Neural-network predictions for materials that may not exist:

When I-42m Cu2ZnGeS4(001) on P4mm BaTiO3(110) is calculated with ML-r²SCAN+rVV10 (remark: this method failed a lab check), the work of separation is 0.70 J/m².

When Fr4Y3Hg2Cl3F18 [P-1] is calculated with ML-r²SCANh, the static permittivity is 8.5.